Output of a DFT surrogate for known or invented materials:

TiAg2Al5 (No. 123) / ML-DFT (r2SCAN) / interband contribution to ε2 at 5 eV: 7.35
CaAg3Al5 (Cmcm) / ML-DFT (r2SCAN) / interband contribution to ε2 at 5 eV: 3.31
Y3Cu4O2 (No. 12) / ML-DFT (r2SCAN) / interband contribution to ε2 at 5 eV: 4.85
Ca2Ir2AlSn3 (No. 8) / ML-DFT (r2SCAN) / interband contribution to ε2 at 5 eV: 7.52
Cu4GeSi (Pnma) / ML-DFT (r2SCAN) / interband contribution to ε2 at 5 eV: 7.83
Ca6In5Sn (No. 71) / ML-DFT (r2SCAN) / interband contribution to ε2 at 5 eV: 4.67
La2Rh5Sn4 (No. 12) / ML-DFT (r2SCAN) / interband contribution to ε2 at 5 eV: 8.18
CaV8As4 (No. 87) / ML-DFT (r2SCAN) / interband contribution to ε2 at 5 eV: 9.2
Ti6Sb2N (No. 12) / ML-DFT (r2SCAN) / interband contribution to ε2 at 5 eV: 9.5
Sc5Zn4Mn (No. 123) / ML-DFT (r2SCAN) / interband contribution to ε2 at 5 eV: 7.16
Y10Al3Sb3 (No. 189) / ML-DFT (r2SCAN) / interband contribution to ε2 at 5 eV: 8.39
Ba2VAuN (P4/mmm) / ML-DFT (r2SCAN) / interband contribution to ε2 at 5 eV: 5.03
ErRh3Ge2 (No. 74) / ML-DFT (r2SCAN) / interband contribution to ε2 at 5 eV: 8.35
La4Al11Si3Ir10 (Fmm2) / ML-DFT (r2SCAN) / interband contribution to ε2 at 5 eV: 9.1
GaSi6BiPt2Rh2 (No. 10) / ML-DFT (r2SCAN) / interband contribution to ε2 at 5 eV: 11.5
LaNa2Sb2O4S2 (No. 139) / ML-r2SCAN+rVV10 / interband contribution to ε2 at 5 eV: 4.12
LiZn12Fe2Ge9 (No. 160) / ML-DFT (r2SCAN) / interband contribution to ε2 at 5 eV: 8.06
V5Ru4Ir (No. 38) / ML-DFT (r2SCAN) / interband contribution to ε2 at 5 eV: 12.3
Nb3GeB2 (No. 194) / ML-DFT (r2SCAN) / interband contribution to ε2 at 5 eV: 12.4
Sr2Pd3IrSb4 (No. 115) / ML-DFT (r2SCAN) / interband contribution to ε2 at 5 eV: 7.46
BaZnSn4IrPt (No. 1) / ML-DFT (r2SCAN) / interband contribution to ε2 at 5 eV: 7.57
Ca6ScTiCo5 (No. 65) / ML-DFT (r2SCAN) / interband contribution to ε2 at 5 eV: 3.37
Y3Cr3In12Ga2Pd8 (R-3m) / ML-DFT (r2SCAN) / interband contribution to ε2 at 5 eV: 6.78
Ba2AuAl (P4/mmm) / ML-DFT (r2SCAN) / interband contribution to ε2 at 5 eV: 4.38